# Learned estimates of DFT results for real and hypothetical materials (not calculations)

Q: What does ML-r²SCAN+U give for CrO6SbTh [P-31c] (evaluated at temperature T = 300 K)?
A: The κ_L (isotopically pure) is 9.8 W/(m·K).

Task: estimate the ML-r2SCAN result for Ca11Ge2P10V2 [P42mc].
Answer: Tr(κ_L)/3 of the isotopically pure material at 300 K (BTE, r2SCAN functional) 2.29 W/(m·K)

Task: estimate the ML-r2SCAN result for Cl3SrTl [Pnma] (evaluated at temperature T = 300 K).
Answer: κ_L (isotopically pure) 0.44 W/(m·K)

Task: estimate the ML-r²SCAN+rVV10 result for BaCa2Mo3S15Sb3 [Cc] (evaluated at temperature T = 300 K).
Answer: κ_L (isotopically pure) 0.82 W/(m·K)

Q: What does ML-r²SCAN+rVV10 give for Al2As2MgTe [Pmn21] (temperature: 300)?
A: The Tr(κ_L)/3 of the isotopically pure material at 300 K (BTE, r2SCAN functional) is 18.0 W/(m·K).

Task: estimate the ML-r²SCAN+rVV10 result for CsY2CuS4 [Cmcm].
Answer: Tr(κ_L)/3 of the isotopically pure material at 300 K (BTE, r2SCAN functional) 3.4 W/(m·K)

Task: estimate the ML-r2SCAN result for HgS3Zn2 [Cmc21] (temperature: 300).
Answer: Tr(κ_L)/3 of the isotopically pure material at 300 K (BTE, r2SCAN functional) 2.64 W/(m·K)

Q: What does ML-r2SCAN give for O9Sr4Ta2 [P-3c1]?
A: The Tr(κ_L)/3 of the isotopically pure material at 300 K (BTE, r2SCAN functional) is 2.01 W/(m·K).

Q: What does ML-r2SCAN give for Hf2Na2O9Ti2 [P-3c1] (evaluated at temperature T = 300 K)?
A: The κ_L (isotopically pure) is 3.06 W/(m·K).

Q: What does ML-r2SCAN give for Y2MoO6 [P212121] (at 300 K)?
A: The κ_L (isotopically pure) is 2.76 W/(m·K).

Task: estimate the ML-r²SCAN+U result for CrLiO5V [P21/c] (evaluated at temperature T = 300 K).
Answer: κ_L (isotopically pure) 4.1 W/(m·K)

Task: estimate the ML-r2SCAN result for MgSb2SrZn [P3m1] (temperature: 300).
Answer: Tr(κ_L)/3 of the isotopically pure material at 300 K (BTE, r2SCAN functional) 2.88 W/(m·K)

Q: What does ML-r²SCAN+rVV10 give for ZnCd4Se5 [I-4] (at 300 K)?
A: The κ_L (isotopically pure) is 4.8 W/(m·K).

Task: estimate the ML-r²SCAN+rVV10 result for AgAlBe2Se4 [I-42m].
Answer: Tr(κ_L)/3 of the isotopically pure material at 300 K (BTE, r2SCAN functional) 6.2 W/(m·K)

Task: estimate the ML-r²SCAN+rVV10 result for CsP5 [P63mc] (evaluated at temperature T = 300 K).
Answer: κ_L (isotopically pure) 1.71 W/(m·K)

Q: What does ML-r²SCAN+U give for F6LiNiY [P42nm] (evaluated at temperature T = 300 K)?
A: The κ_L (isotopically pure) is 2.67 W/(m·K).